{"compound": "monolayer α-In2Se3 (octahedral In down) on TiC(100)", "method": "ML-r2SCAN+rVV10", "work per unit area to rigidly separate the interface [J m⁻²]": 0.6}
{"compound": "Cr(110)/1L-ZrNCl junction", "method": "ML-r2SCAN+rVV10", "work per unit area to rigidly separate the interface [J m⁻²]": 0.9}
{"compound": "Bi(01-12)/1L-BiOCl junction", "method": "ML-r2SCAN+rVV10", "work per unit area to rigidly separate the interface [J m⁻²]": 0.2}
{"compound": "monolayer TiS3 on VN(100)", "method": "ML-r2SCAN+rVV10", "work per unit area to rigidly separate the interface [J m⁻²]": 0.8}
{"compound": "PdBi2/1L-SnS2 junction", "method": "ML-r2SCAN+rVV10", "work per unit area to rigidly separate the interface [J m⁻²]": 0.4}
{"compound": "Cu(110)/1L-WSi2N4 junction", "method": "ML-r2SCAN+rVV10", "work per unit area to rigidly separate the interface [J m⁻²]": 0.5}
{"compound": "NiAl(110)/1L-GeSe junction", "method": "ML-r2SCAN+rVV10", "work per unit area to rigidly separate the interface [J m⁻²]": 1.5}
{"compound": "CuZn(110)/1L-ZrNCl junction", "method": "ML-r2SCAN+rVV10", "work per unit area to rigidly separate the interface [J m⁻²]": 0.3}
{"compound": "monolayer ZrS3 on Cu3Au(111)", "method": "ML-r2SCAN+rVV10", "work per unit area to rigidly separate the interface [J m⁻²]": 1.1}
{"compound": "Au(110)/1L-arsenene junction", "method": "ML-r2SCAN+rVV10", "work per unit area to rigidly separate the interface [J m⁻²]": 1.0}
{"compound": "monolayer MoSi2N4 on Ni(111)", "method": "ML-r2SCAN+rVV10", "work per unit area to rigidly separate the interface [J m⁻²]": 0.5}
{"compound": "Sb(01-12)/1L-PdSe2 junction", "method": "ML-r2SCAN+rVV10", "work per unit area to rigidly separate the interface [J m⁻²]": 0.4}